crystal & symmetry & system & method & remark & result \\
\hline
Gd₇YO₁₂ & I2₁2₁2₁ & Mg(Y) defect & ML-DD-RSH-CAM & further charges may be stable & E(0/-) - E_VBM 2.0 eV \\
Mg₆SeS₅ & C2/m & F(Se) defect & ML-r2SCAN with HSE06 band edges & further charges may be stable & E(+/0) - E_VBM 3.4 eV \\
a-SiO₂/a-HfO₂ (oxide layer: 75% Pa + 25% Sr) & - & - & ML-r²SCAN & a learned potential made the glass; this method failed a lab check; the HfO2 is largely crystalline & threshold-voltage change (ΔV_TH) -0.37 V \\
Cs3NaPb4 & Cmcm & - & ML-r²SCAN & - & hole eff. mass 0.6 m0 \\
amorphous 40.9HfO₂-40.9SiO₂-10.5Al₂O₃-7.7ZrO₂ (mol%) & - & - & ML-r²SCAN & a learned potential made the glass & static dielectric constant 10 \\
C₄H₂F₂N₂O₃ & P2₁2₁2₁ & - & ML-HSE06 & - & estimated band-gap energy 5.1 eV \\
ScMo₆O₁₀ & Pnma & - & ML-r2SCAN+U & - & hole eff. mass 7 m0 \\
a-Si₀.₇₁Mg₀.₂₁Ti₀.₀₈O₀.₉₃₃N₀.₅₇₂ & - & - & ML-HSE06 & a learned potential made the glass & estimated E_g (with band tails) 3.3 eV \\
Al4Sb2N & I4/mmm & - & ML-r²SCAN & - & estimated band-gap energy 0.0 eV \\
MoP on 6H-SiC(000-1) & - & - & ML-r2SCAN with HSE06 band edges & this method failed a lab check & Schottky barrier to the conduction band 0.7 eV \\
monoclinic BiVO₄(010) with a zinc-blende BN(100) overlayer & - & - & ML-r2SCAN+rVV10 with HSE06 band edges & - & valence band discontinuity ΔE_v (positive if higher in BN) 0.9 eV \\
ordered CuAlTe₁.₅S₀.₅ & C2 & Mg(Cu) defect, in the growth that favours it most & ML-r2SCAN+rVV10 with HSE06 band edges & further charges may be stable & E_form (E_F at midgap) 1.2 eV \\
Li2P3 & C2/m & temperature: 300 & ML-r²SCAN & - & isotopically pure average lattice thermal conductivity at 300 K (r2SCAN, BTE) 2.1 W/(m K) \\
Y₇Cu₈RhO₂₀ & Pna2₁ & - & ML-r2SCAN+U, with HSE06's ε∞ & - & static dielectric constant κ 13 \\
Bi₂SnSe₄ & R3̄m & - & ML-r2SCAN and r2SCAN+rVV10 & - & ε_∞ 19 \\
monolayer ZrNCl on a Ta₂Se electrode & - & - & ML-r2SCAN+rVV10 & - & rigid work of separation 0.3 J m-2 \\